# Neural-network predictions for possibly hypothetical materials

* Au(111) on a Bi2Ti4O11(100) substrate: ML-r2SCAN+rVV10 (remark: this method failed a lab check) work of separation W_sep 0.47 J m-2
* AgLaOS(001) on a Ba2ZrO4(001) substrate: ML-r2SCAN+rVV10 (remark: this method failed a lab check) work of separation W_sep 1.14 J m-2
* Imma Zn2SnO4(001) [spinel (100)] on I41/amd LuVO4(100): ML-r2SCAN+rVV10 (remark: this method failed a lab check) work of separation W_sep 1.10 J m-2
* YSe(100) on a BaF2(111) substrate, lattice match 2: ML-r2SCAN+rVV10 (remark: this method failed a lab check) work of separation W_sep 0.55 J m-2
* Ru(10-10) on an InGaAs2(100) [zincblende (110)] substrate: ML-r2SCAN+rVV10 (remark: this method failed a lab check) work of separation W_sep 2.94 J m-2
* Cs2Se3(010) on a CdZnTe2(112) [zincblende (110)] substrate: ML-r2SCAN+rVV10 (remark: this method failed a lab check) work of separation W_sep 0.32 J m-2
* Ar(100) on a BeS(100) substrate: ML-r2SCAN+rVV10 (remark: this method failed a lab check) work of separation W_sep 0.12 J m-2
* Pd3Te2(110) on a PdTe2(0001) substrate: ML-r2SCAN+rVV10 (remark: this method failed a lab check) work of separation W_sep 1.20 J m-2